Surrogate-model predictions

With ML-HSE, we obtain for Ti-site Be next to O-site S (Be_Ti–S_O) in anatase (TiO2) (remark: shallow levels aren't counted) a (0/2-) thermodynamic transition level above the valence band edge of 2.58 eV. Calculations on Si-site C next to Si-site Sr (C_Si–Sr_Si) in alpha-quartz SiO2 with ML-predicted HSE (remark: shallow levels aren't counted) yield a (0/-) thermodynamic transition level above the valence band edge of 2.54 eV. With ML-estimated HSE, we obtain for an interstitial Mn atom next to an interstitial Na atom (Mn_i–Na_i) in cubic BAs [F-43m, cubic] (remark: shallow levels aren't counted) a (2+/+) thermodynamic transition level above the valence band edge of 0.75 eV. With ML-predicted HSE, we obtain for Zr-site Y next to an interstitial Ni atom (Y_Zr–Ni_i) in monoclinic ZrO2 [P21/c, monoclinic] (remark: shallow levels aren't counted) a (+/0) thermodynamic transition level above the valence band edge of 2.39 eV. With ML-predicted HSE, we obtain for Sn-site Mg next to Sn-site Nb (Mg_Sn–Nb_Sn) in rutile SnO2 [P42/mnm, tetragonal] (remark: shallow levels aren't counted) a (+/0) thermodynamic transition level above the valence band edge of 0.51 eV. With ML-HSE, we obtain for O-site As next to Zn-site Mg (As_O–Mg_Zn) in wurtzite ZnO [P63mc, hexagonal] (remark: shallow levels aren't counted) a (+/0) thermodynamic transition level above the valence band edge of 0.95 eV. With estimated HSE, we obtain for Al-site Fe next to O-site Ga (Fe_Al–Ga_O) in alpha-Al2O3 [R-3c, rhombohedral] (remark: shallow levels aren't counted) a (-/2-) thermodynamic transition level above the valence band edge of 5.29 eV. Calculations on Ga-site Ta next to the N vacancy (Ta_Ga–V_N) in wurtzite GaN with ML-predicted HSE (remark: shallow levels aren't counted) yield a (2+/+) thermodynamic transition level above the valence band edge of 1.68 eV. Calculations on Mg on Zn's site next to S on O's site in InGaZnO4 [P2/m] (an ordered alloy) with ML-predicted HSE (remark: shallow levels aren't counted) yield a (2+/0) thermodynamic transition level above the valence band edge of 1.12 eV. Calculations on Mg on In's site next to W on In's site in zinc-blende InP [F-43m] with estimated HSE (remark: shallow levels aren't counted) yield a (2+/+) thermodynamic transition level above the valence band edge of 0.61 eV. With ML-HSE, we obtain for B-site Mg next to an interstitial Cr atom (Mg_B–Cr_i) in cubic BN (remark: shallow levels aren't counted) a (0/-) thermodynamic transition level above the valence band edge of 5.06 eV. Calculations on As on Mo's site next to P on Mo's site in 2H-MoS2 [P63/mmc] with ML-HSE (remark: shallow levels aren't counted) yield a (0/-) thermodynamic transition level above the valence band edge of 0.55 eV. Calculations on Be on Al's site next to Fe on Al's site in wurtzite AlN [P63mc] with ML-estimated HSE (remark: shallow levels aren't counted) yield a (+/0) thermodynamic transition level above the valence band edge of 0.27 eV. Calculations on La-site C next to an interstitial vanadium atom in A-type La2O3 with ML-estimated HSE (remark: shallow levels aren't counted) yield a (3-/4-) thermodynamic transition level above the valence band edge of 4.42 eV. With surrogate HSE, we obtain for substitutional H next to an interstitial Na atom (H_C–Na_i) in cubic C [Fd-3m, cubic] (remark: shallow levels aren't counted) a (+/0) thermodynamic transition level above the valence band edge of 0.02 eV. Calculations on As on Si's site next to interstitial Li in 4H-SiC [P63mc] with surrogate HSE (remark: shallow levels aren't counted) yield a (2+/0) thermodynamic transition level above the valence band edge of 2.41 eV. With ML-predicted HSE, we obtain for Hf-site Be next to Si-site Zr (Be_Hf–Zr_Si) in tetragonal HfSiO4 [I41/amd, tetragonal] (remark: shallow levels aren't counted) a (-/2-) thermodynamic transition level above the valence band edge of 1.59 eV. Calculations on a vacancy of O next to interstitial Fe in monoclinic HfO2 [P21/c] with ML-estimated HSE (remark: shallow levels aren't counted) yield a (2+/+) thermodynamic transition level above the valence band edge of 3.64 eV. Calculations on Te-site N next to an interstitial O atom (N_Te–O_i) in cubic CdTe with ML-estimated HSE (remark: shallow levels aren't counted) yield a (0/-) thermodynamic transition level above the valence band edge of 0.48 eV. With ML-predicted HSE, we obtain for F on O's site next to Sc on Y's site in cubic Y2O3 [Ia-3] (remark: shallow levels aren't counted) a (0/-) thermodynamic transition level above the valence band edge of 5.16 eV. Calculations on Si-site Ga next to Si-site Ge (Ga_Si–Ge_Si) in beta-Si3N4 with ML-predicted HSE (remark: shallow levels aren't counted) yield a (0/-) thermodynamic transition level above the valence band edge of 0.56 eV. Calculations on W-site Cd next to W-site Sr (Cd_W–Sr_W) in 2H-WS2 [P63/mmc, hexagonal] with surrogate HSE (remark: shallow levels aren't counted) yield a (0/-) thermodynamic transition level above the valence band edge of 0.55 eV. Calculations on Ag on Ge's site next to interstitial Co in α-quartz GeO2 [P3121] with ML-estimated HSE (remark: shallow levels aren't counted) yield a (2+/+) thermodynamic transition level above the valence band edge of 0.36 eV. Calculations on substitutional N next to an interstitial vanadium atom in diamond cubic Si [Fd-3m, cubic] with ML-HSE (remark: shallow levels aren't counted) yield a (+/0) thermodynamic transition level above the valence band edge of 0.54 eV.